Estimates, from a fitted model

# ML-estimated enthalpy of formation [eV per atom]; ML-estimated mean atomic volume [Å³]; ML-estimated Youngs modulus [GPa]; ML-estimated bulk modulus B [gigapascals]
CS: 0.37 24 6.7 4.15
Nb5P13: -0.65 15.8 234 147
PbBr4: -0.56 36 12.8 11.3
Yb6EuTa2CrO18: -3.4 12.5 193 159
NbInNi2: -0.25 14.5 129 160
Mn5.7Ca0.3N5.4: -0.47 9.8 250 157
In31Co17: -0.04 18.2 129 96
BO2 (Pna21): -2.0 12.0 44.9 19.1